| formula | method | remark | result |
|---|---|---|---|
| Al0.125Ga0.875As/Al0.25Ga0.75As0.9375Sb0.0625 on InP(001) | ML-HSE06 + SOC | this method failed a lab check | CBO (Al0.25Ga0.75As0.9375Sb0.0625 − Al0.125Ga0.875As) 0.10 eV |
| AlAs0.3125Sb0.6875/AlSb on InP(001) | ML-HSE06 + SOC | this method failed a lab check | CBO (AlSb − AlAs0.3125Sb0.6875) -0.03 eV |
| Si/SiGe (Ge content 90.625%) interface (substrate: Si0.5625Ge0.4375(001)) | ML-HSE06 + SOC | this method failed a lab check | CBO (Si0.09375Ge0.90625 − Si) 0.62 eV |
| AlGaAs (Al content 31.25%)/AlAs0.125P0.6875Sb0.1875 interface (substrate: GaAs(110)) | ML-HSE06 + SOC | this method failed a lab check | CBO (AlAs0.125P0.6875Sb0.1875 − Al0.3125Ga0.6875As) -0.35 eV |
| InGaAs (In content 25%)/InAlP (In content 75%) interface (substrate: In0.125Al0.875Sb(110)) | ML-HSE06 + SOC | this method failed a lab check | CBO (In0.75Al0.25P − In0.25Ga0.75As) 0.63 eV |
| InGaP (In content 43.75%)/AlGaP (Al content 93.75%) interface (substrate: InP(001)) | ML-HSE06 + SOC | this method failed a lab check | CBO (Al0.9375Ga0.0625P − In0.4375Ga0.5625P) -0.22 eV |
| HgCdTe (Hg content 25%)/ZnCdTe (Zn content 50%) interface (substrate: CdTe(001)) | ML-HSE06 + SOC | this method failed a lab check | CBO (Zn0.5Cd0.5Te − Hg0.25Cd0.75Te) 0.50 eV |
| InAlAs (In content 18.75%)/AlP interface (substrate: Si0.25Ge0.75(001)) | ML-HSE06 + SOC | this method failed a lab check | CBO (AlP − In0.1875Al0.8125As) -0.49 eV |
| In0.6875Ga0.3125P/In0.0625Al0.9375As0.0625P0.9375 on AlAs0.9375Sb0.0625(001) | ML-HSE06 + SOC | this method failed a lab check | CBO (In0.0625Al0.9375As0.0625P0.9375 − In0.6875Ga0.3125P) -0.16 eV |
| ZnTe/InP on CdS(110) | ML-HSE06 + SOC | this method failed a lab check | CBO (InP − ZnTe) -1.07 eV |
| GaSb/In0.75Al0.125Ga0.125As0.75Sb0.25 interface (substrate: GaSb(001)) | ML-HSE06 + SOC | this method failed a lab check | CBO (In0.75Al0.125Ga0.125As0.75Sb0.25 − GaSb) -0.66 eV |
| AlAsP (P content 12.5%)/InAlSb (In content 50%) interface (substrate: GaAs(110)) | ML-HSE06 + SOC | this method failed a lab check | CBO (In0.5Al0.5Sb − AlAs0.875P0.125) -0.28 eV |
| GaSb/Cd0.375Mg0.625S0.875Se0.125 on InP(110) | ML-HSE06 + SOC | this method failed a lab check | CBO (Cd0.375Mg0.625S0.875Se0.125 − GaSb) -0.20 eV |
| Zn0.875Mg0.125S0.4375Se0.3125Te0.25/AlAs0.4375P0.375Sb0.1875 on ZnSe(001) | ML-HSE06 + SOC | this method failed a lab check | CBO (AlAs0.4375P0.375Sb0.1875 − Zn0.875Mg0.125S0.4375Se0.3125Te0.25) -0.10 eV |
| ZnO/InGaN (In content 6.25%) interface (substrate: Al0.1875Ga0.8125N(0001)) | ML-HSE06 + SOC | this method failed a lab check | CBO (In0.0625Ga0.9375N − ZnO) 0.18 eV |
| In0.5Al0.0625Ga0.4375As/In0.5625Al0.3125Ga0.125As on InP(001) | ML-HSE06 + SOC | this method failed a lab check | CBO (In0.5625Al0.3125Ga0.125As − In0.5Al0.0625Ga0.4375As) 0.21 eV |